Surrogate-model predictions

| crystal | space group | system | theory | migration barrier [eV] |
|---|---|---|---|---|
| cobalt disilicide (CoSi2) | Fm-3m, No. 225 | silicon-vacancy-assisted migration of silicon-site barium, fluorite-type | estimated r²SCAN | 2.45 |
| tungsten diselenide (WSe2) | P63/mmc, No. 194 | sulfur hopping between interstitial positions, bulk 2H, -2 charge state | ML-estimated r²SCAN | 1.39 |
| scandia (Sc2O3) | Ia-3, No. 206 | palladium hopping between interstitial positions, bixbyite, +4 charge state | ML-HSE06 | 2.24 |
| cadmium telluride (CdTe) | - | hafnium hopping between interstitial positions, +1 charge state | surrogate r²SCAN | 1.15 |
| titania (TiO2) | I41/amd, No. 141 | palladium hopping between interstitial positions, anatase, neutral | estimated r²SCAN | 0.87 |
| Ge | Fd-3m | Cl migration by the interstitial mechanism, diamond-cubic, charge -1 | ML-r²SCAN | 1.23 |
| aluminum oxide (Al2O3) | C2/m, No. 12 | oxygen-vacancy-assisted migration of oxygen-site silicon, θ-phase, neutral | ML-estimated r²SCAN | 3.17 |
| SiGe | F-43m, No. 216 | boron hopping between interstitial positions, ordered zinc-blende, +3 charge state | ML-predicted HSE06 | 0.59 |